ML-r²SCAN+U and HSE06 predicts that Rh<sub>3</sub>Mn<sub>9</sub>O<sub>16</sub> in P1 has a total infrared intensity of 19169 km/mol.